Output of a DFT surrogate for materials that may not exist.

ML-hybrid DFT (HSE06) run on Ge8As6Se19 in Pmm2 finished: estimated band gap = 0.6 eV